Estimates, from a fitted model

For each compound: ML-estimated melting point [K]; ML-estimated thermal conductivity k [W/(cm K)]; ML-estimated hardness [GPa]; ML-estimated volume modulus [GPa]
CeTi5In2, 1659 0.0283 4.62 91
SrSi2O5, 1586 0.0276 8.2 107
F3As, 299 0.0129 0.87 9.1
CoPd2, 1580 0.83 1.79 182
RbPr2HoBr10, 905 0.00371 0.79 20.9
GdHg2, 1275 0.132 1.47 64
CuI2, 649 0.0148 0.79 17.6
YbTl3, 1001 0.367 0.65 43.7
Ga4SiO8, 1901 0.078 12.4 179
Mg2Pd, 1085 0.65 3.95 67
Ni3Te5Se6, 875 0.102 2.18 56
Mn2Tl2Se7, 879 0.0083 1.24 30.9
NaHoWO5, 1546 0.0196 5.6 95
FeNiSe2, 1114 0.0460 2.22 64
LiH3Ge2O6, 819 0.0257 3.52 43.9